Estimates, from a fitted model

# ML-estimated formation enthalpy [eV/atom]; ML-estimated melting point [kelvin]; ML-estimated room-temperature thermal conductivity [W/(cm K)]; ML-estimated Debye temperature θ_D [K]; ML-estimated linear thermal expansion coefficient [10⁻⁶/K]
K₉RbH₂N₄ is -0.13 635 0.0133 210 32.2
Li₂Mg₈CoSi₄O₁₈ is -3.00 1796 0.0378 725 10.3
RbCdI₃ [P6₃/mmc, hexagonal] is -1.13 672 0.00374 112 31.3
Li₃Pb₃NO₁₀ is -1.26 928 0.0169 306 21.2
CaRu₂ is -0.05 1740 0.176 287 9.9
Ni₀.₈₁Mg₀.₁₉O is -1.61 2220 0.159 636 11.3
vanadium tetrachloride is -1.28 463 0.0120 178 27.1
ordered Li₀.₅Na₀.₅Cl [Cmcm, orthorhombic] is -2.12 847 0.0291 342 40.5
Ho₆Ga₂₃ is -0.47 1033 0.235 271 17.4
TeI₃ is -0.13 499 0.0062 107 35.0
Rb₄MnCl₆ is -2.10 832 0.0095 189 31.3
aluminum monosulfide is -1.22 1374 0.116 323 12.0
KLuO₂ is -3.08 2229 0.058 391 13.0
Cu₃Ag₄AsP₂Se₉ is -0.18 859 0.00353 187 11.4
Cu12Sb4Te13 [I-43m] is -0.15 855 0.0103 158 14.7
NiTl2O4 is -0.94 1294 0.0258 261 9.8
NbW₂ is 0.00 3091 0.67 337 5.1
Yb₂CuH₂SeO₈ is -2.06 1250 0.0240 366 9.5
FeBiCl₆ is -1.02 585 0.0091 170 22.3
RbAlH₄ is -0.29 504 0.0259 235 32.3
PrGd₃In₃W₂ is -0.36 1596 0.061 214 10.3
Na17Sn4 is -0.24 773 0.0097 220 40.4
Y₀.₈₅Dy₀.₁₅B₅.₇ [Pm-3m, cubic] is -0.45 2617 0.382 674 6.1
Mg3Co3BrF13 is -2.82 1144 0.0236 439 13.6